README: all listed values are machine-learned estimates of what the stated method would give and should not be cited as calculations or measurements. Some random noise has been added.

Note on a single C interstitial at the interface of Si(111) with an overlayer of HfNi2Si2 (remark: an idealized interface): segregation energy per atom (most stable interface position minus a position inside the semiconductor) with ML-estimated r2SCAN is -2.09 eV.
Question: For S at a site normally held by Si at the SiGe(001) face beneath a layer of Hf5Ge3 (remark: an idealized interface), what is the interfacial segregation energy (energy at the preferred interface site, taking the semiconductor interior as zero) in ML-estimated r2SCAN? Answer: about -3.77 eV.
For the pairing energy (isolated neutral defects minus neutral pair, positive if bound) of Ag at a site normally held by Si and an empty Ge lattice site in adjacent positions in the SiGe, ordered as zinc blende (the real alloy is random) lattice, ML-estimated HSE06 yields 1.6 eV.
Next is Ag(111) on MoB(112) (α-MoB structure) with F impurities at 5.2e14 cm⁻² trapped beneath the film (remark: this method has passed no lab check, and failed one on pairs that react), where ML-estimated r2SCAN+rVV10 puts the work of separation (relaxed separated slabs minus the joined interface, per unit area, with the impurity on its preferred side) at about 1.2 J/m².
ML-estimated HSE06 puts the defect binding energy (pair and separate parts all uncharged, positive means bound) for a single O vacancy with Pt at an interstitial site as its nearest neighbour in La2O3 (P-3m1) at about 3.63 eV.
Property: defect-pair binding energy (all species neutral, positive for attraction); system: AlN (P63mc) containing Au occupying one Al site and an interstitial S atom as nearest neighbours; ML-estimated HSE06 value: about 3.05 eV.
For the relaxed separation work of the Sn(100)/scheelite-type HfGeO4(001) junction incorporating O at a coverage of 1.20 ML (remark: not checked against measurements), ML-estimated r2SCAN yields about 0.5 J/m2.
At the ML-estimated r2SCAN level, the segregation energy (minimum dopant energy over interface sites minus its energy within the semiconductor) for the Fe interstitial in the interfacial region of Sr5Ge3/Si(110) (remark: an idealized interface) is -1.8 eV.
For a system consisting of Be(0001)/B-ended NbB2(0001) (aluminium diboride structure) with 5.2 atoms/nm² of F between film and substrate (remark: this method has passed no lab check, and failed one on pairs that react), the ML-estimated r2SCAN+rVV10 interfacial work of separation (both surfaces relaxed, impurity retained by the one that binds it more strongly) is 2.3 J/m2.
The ML-estimated r2SCAN functional places the minimum segregation energy (interface minus semiconductor interior, at the most favourable site) for N on a host lattice site at the junction of Ti5Ge3 (Mn5Si3 type) and SiGe(110) (remark: an idealized interface) at about -3.9 eV.
We report the ML-estimated HSE06 pair dissociation energy (energy needed to split the neutral pair into isolated neutral defects) for the 1NN complex of the Nb_Si substitutional defect with a single Zr atom replacing Ge in SiGe, ordered as zinc blende (the real alloy is random) as about 2.5 eV.
Using ML-estimated HSE06, we find that the complex binding energy (sum of the two neutral formation energies minus that of the neutral pair) for one Nb atom in an interstitial position paired with a single W atom replacing Ge at nearest-neighbour distance in SiGe (F-43m) is 1.71 eV.
